Surrogate-model predictions

RbSmS2 (10-14) (R-3m) on top of ZnGa2O4 (110) (Fd-3m) was studied in ML-estimated r2SCAN+rVV10, where its work of separation W_sep equals 0.95 J/m2.